Estimates for ideal, clean interfaces

Pm-3m BaNbO3(110) on Pnma YScO3(001) by surrogate r2SCAN+rVV10 (remark: this method failed a lab check: work of separation) => work of interfacial separation 3 J/m2
LiPd(10-11)/V3B2(110) junction by surrogate r2SCAN+rVV10 => work of interfacial separation 3.3 J/m2
RuAl(110) on Nb2C(01−12) (anti-CdI2 structure) by surrogate r2SCAN+rVV10 (remark: this method has passed no lab check, and failed one on pairs that react) => work of separation (WoS) 3.8 J/m2
P63mc MoN(10-10) on P-43n Ag3PO4(110) by surrogate r2SCAN+rVV10 (remark: this method failed a lab check: work of separation) => work of interfacial separation 1.8 J/m2
TaP(101)/YbHg(110) junction by surrogate r2SCAN+rVV10 => work of interfacial separation 2.4 J/m2
P6/mmm HfB2(0001) on I4/mmm Sr3Ti2O7(001) by surrogate r2SCAN+rVV10 (remark: this method failed a lab check: work of separation) => work of interfacial separation 1.5 J/m2
GeSe(001)/PbI2(0001) junction by surrogate r2SCAN+rVV10 => work of interfacial separation 0.2 J/m2
Pnnm RuSb2(101) on Fm-3m ScN(100) by surrogate r2SCAN+rVV10 => work of interfacial separation 0.9 J/m2
PtSn(10-10)/CdCl2(0001) junction by surrogate r2SCAN+rVV10 (remark: this method failed a lab check: work of separation) => work of interfacial separation 0.3 J/m2
Fm-3m CaSe(100) on P-62m SrAs(10-10) by surrogate r2SCAN+rVV10 => work of interfacial separation 0.7 J/m2
ThN(111)/RuO2(100) junction by surrogate r2SCAN+rVV10 => work of interfacial separation 6.2 J/m2
YPd3(100)/YB4(100) junction by surrogate r2SCAN+rVV10 => work of interfacial separation 3 J/m2